Surrogate-model predictions

surrogate HSE06 gives As on N's site next to interstitial Ni in wurtzite AlN (remark: shallow levels aren't counted) an energy of the +4/+3 transition above the valence band top of 0.06 eV. ML-predicted HSE06 predicts that the F interstitial and B on the Hf sublattice on neighbouring sites in monoclinic HfO2 (remark: shallow levels aren't counted) has a ε(0/-1) − E_V of 1.82 eV. estimated HSE06 gives one As atom in place of a host Zr atom paired with Sn at a site normally held by Zr at nearest-neighbour distance in monoclinic ZrO2 (space group P21/c) (remark: shallow levels aren't counted) a (-1/-3) level measured from the valence band maximum of 4.28 eV. ML-estimated HSE06 gives the B_Si-O_i complex in α-quartz SiO2 (remark: shallow levels aren't counted) a ε(+1/0) referenced to the valence band edge of 1.23 eV. ML-estimated HSE06 gives the Cd_Si substitutional defect paired with an interstitial H atom at nearest-neighbour distance in sinoite (Si2N2O) (remark: shallow levels aren't counted) a 0/-1 level relative to the VBM of 1.36 eV. ML-HSE06 gives a nearest-neighbor pair of an antimony atom occupying a zinc site and phosphorus at an oxygen site in crystalline InGaZnO4, with Ga and Zn ordered in rows (remark: shallow levels aren't counted) a +2/+1 level relative to the VBM of 2.46 eV. ML-estimated HSE06 gives one Bi atom in place of a host C atom immediately neighbouring an extra Ni atom between lattice sites in 3C-SiC (remark: shallow levels aren't counted) a transition level above valence band (+2/+1) of 0.51 eV. estimated HSE06 predicts that a pair made of the vanadium interstitial and substitutional tungsten on the indium site in c-indium sesquioxide (remark: shallow levels aren't counted) has an E(4+/3+) - E$_{VBM}$ of 1.78 eV.